# Estimates from a network trained on simulations for possibly hypothetical materials (not calculations)

| Compound | Space group | Functional | Remark | Result |
|---|---|---|---|---|
| In₀.₈₇₅Ga₀.₁₂₅As₀.₈₇₅P₀.₁₂₅/In₀.₅Al₀.₅As₀.₆₈₇₅Sb₀.₃₁₂₅ heterostructure on a (110) AlAs₀.₀₆₂₅P₀.₉₃₇₅ substrate | - | ML-HSE06+SOC | this method failed a lab check | CBM of the second layer relative to the first layer 0.32 eV |
| MnAl2I8 | C2/m | ML-DFT-HSE06 | - | predicted band gap Eg 3.68 eV |